Please note that all values here are machine-learned estimates of the indicated method's results, not actual calculations or measurements. Some random noise has been added.

Applied to an overlayer of Cu(001) on ZrC(110) (rock salt structure) with O at 0.46 monolayer coverage at the buried interface (remark: not checked against measurements), ML-estimated r2SCAN gives the relaxed adhesion energy (work per area to split the interface, minimized over which surface keeps the impurity) as 1.6 J/m2.
When the In_Si substitutional defect at the boundary between SiGe(110) and a film of ScGa (relaxed from COD 2310243) (remark: an idealized interface) is treated with ML-estimated r2SCAN, the segregation energy per atom (most stable interface position minus a position inside the semiconductor) is -0.5 eV.
For an interstitial O atom at the interface between RhTe2 and Ge(110) (remark: an idealized interface), we find the ML-estimated r2SCAN segregation energy (minimum dopant energy over interface sites minus its energy within the semiconductor) to be -0.1 eV.
Method: ML-estimated HSE06; property: binding energy (energy released when two neutral defects form a neutral pair); structure: HfZrO4 containing the Ga_Zr substitutional defect and a vacancy left by a missing O atom as nearest neighbours; value: about 3.75 eV.
In the case of the Ag(001)/tetragonal zirconia-type ZrO2(101) stack with 8.1e14 atoms/cm² of S between the layers (remark: not checked against measurements), the work of separation from ML-estimated r2SCAN is 0.09 J/m2.
Result for Pt at an interstitial site at the interface of Ge(111) with an overlayer of Ru2Si (remark: an idealized interface), ML-estimated r2SCAN level, interface segregation energy (referenced to the dopant inside the semiconductor, negative if the best interface site attracts it): -1.6 eV.
